Approximate values: calculated results with some random noise added.

The approximate r2SCAN (Ansatz, relaxing) data give the segregation energy normalized by the number of defects for a Σ17(530) grain boundary in W, second form, with B in hole 1 and C in hole 2 as -3.7 eV.
In the case of the W–vacancy pair moving on the Pt sublattice in platinum, the solute-vacancy binding energy (positive = attractive) from approximate DFT (r2SCAN) is about 0.1 eV.
The approximate hybrid DFT (HSE06) data give the (0/-1) defect level below the bottom of the conduction band for a Be–C defect pair (BeAl–CN) in aluminum nitride as 4.40 eV.
In the case of a S–Ti defect pair (SN–TiAl) in aluminum nitride (remark: at or just beyond a band edge in HSE06), the (0/-1) defect level above the top of the valence band from approximate DFT (r2SCAN) is about 5.34 eV.
Approximate DFT (r2SCAN) energy of the lowest-lying structure found with net charge -3 and pair distance 4.36 Å, referenced to the closest pair for a C–La defect pair (CO–LaHf) in baddeleyite-type hafnia: -0.6 eV.
Evaluating the work per unit area to separate the interface without relaxation for Mo3In in contact with a-Al2O3 (remark: a learned potential made the glass) with approximate DFT (r2SCAN) gives about 0.65 J m-2.
With the approximate hybrid DFT (HSE06) functional, the highest transition state energy for dopant hopping for the F–vacancy pair moving on the O sublattice in magnesium oxide (charge state +3) (remark: The guest and the vacancy have formal charges of one sign, so they may repel, and be kept together only by the definition) works out to 1.38 eV.
We report the approximate r2SCAN+rVV10 with HSE06 band edges E_v(bottom layer) - E_v(top layer) for the MoTeS/ZrSe2 vdW heterojunction (remark: this method failed a lab check: barrier for holes) as about 0.3 eV.
For silver containing dissolved osmium at 450 kelvin, the free energy of solute segregation to grain boundaries at the approximate DFT (r2SCAN) level of theory is -0.18 eV.
For the energy of the lowest-lying structure found with net charge +1 and pair distance 4.35 Å, referenced to the closest pair for a N–Si defect pair (NC–SiC) in 4H-silicon carbide (P6_3mc, no. 186), the approximate DFT (r2SCAN) value is -0.17 eV.
Our approximate DFT (r2SCAN) estimate of the Q (diffusion) for the Cu–vacancy pair moving on the Nb sublattice in niobium is 3.73 eV.
With the approximate r2SCAN+rVV10 with HSE06 band edges functional, the E_v(bottom layer) - E_v(top layer) for the In2Se3-oct/Sb2Te2Se vdW heterojunction (remark: unreliable, as it has next to no gap; this method failed a lab check: barrier for holes) works out to about 0.9 eV.
Note on a Ti–vacancy defect pair (TiZr–VO) in monoclinic zirconium dioxide (P2_1/c, no. 14): E_b (Ti_{Zr}^× + V_{O}^•• → (Ti_{Zr}–V_{O})^••, > 0 is attractive) with approximate DFT (r2SCAN) is 0.60 eV.
For Zn on Al's site next to Zn on Al's site in α-Al2O3 (R-3c), the E_b (Fermi level at the valence band maximum, > 0 is attractive) expected from approximate hybrid DFT (HSE06) is 0.00 eV.
In the approximate hybrid DFT (HSE06) description of a Sn–vacancy defect pair (SnIn–VGa) in monoclinic IGZO (P2/m, no. 10, ordered alloy structure) (remark: the host may rearrange around Sn_In–v_Ga(+1)), the (+1/-1) defect level below the bottom of the conduction band is about 2.09 eV.
For a system consisting of As substituting for Ge or Si at the Si0.5Ge0.5/Si(110) heterointerface (1.19×10¹⁴ cm⁻²) (remark: the alloy is an ordered stand-in), the approximate DFT (r2SCAN) interfacial segregation energy relative to bulk Si0.5Ge0.5 is 0.02 eV.
Estimated E_v(first layer) - E_v(second layer) for the GaAs0.0625P0.9375–In0.125Ga0.875P heterointerface (substrate: GaAs0.125P0.875(110)) (approximate HSE06 with spin–orbit coupling): about 0.08 eV.
The approximate r2SCAN with HSE06 band edges result for the n-type Schottky barrier of W on α-Ga2O3(0001) (remark: this method failed its lab check) is about 0.3 eV.
